Approximate values from a learned model for real and hypothetical materials (not calculations):

Calculations on Sc2O2(SO3) (P21/c) with ML-r²SCAN (remark: without LO-TO splitting) yield a highest optical phonon frequency at Γ of 1087 cm-1.
Calculations on orthorhombic ScSiON (Imm2) with ML-r2SCAN+U (remark: without LO-TO splitting) yield a highest optical phonon frequency at Γ of 864 cm-1.
Calculations on CuPS (Pbcn) with ML-r2SCAN+rVV10 (remark: without LO-TO splitting) yield a highest optical phonon frequency at Γ of 518 cm-1.
With ML-r2SCANh, we obtain for RaIn2Sn4O12 (Pca21) (remark: without LO-TO splitting) a highest optical phonon frequency at Γ of 730 cm-1.
Calculations on tetragonal ZnHfSb2 (zinc hafnium antimonide) (I-42d) with ML-r2SCAN+rVV10 (remark: without LO-TO splitting) yield a highest optical phonon frequency at Γ of 204 cm-1.
Calculations on rhombohedral Co17C18 (cobalt carbide) (R3) with ML-r²SCAN (remark: without LO-TO splitting) yield a highest optical phonon frequency at Γ of 1027 cm-1.
With ML-r2SCAN+U, we obtain for monoclinic Na2YFeO5 (sodium yttrium iron oxide) (P21/c) (remark: without LO-TO splitting) a highest optical phonon frequency at Γ of 729 cm-1.
With ML-r²SCAN, we obtain for triclinic Ra6AlBAs6 (P-1) (remark: without LO-TO splitting) a highest optical phonon frequency at Γ of 763 cm-1.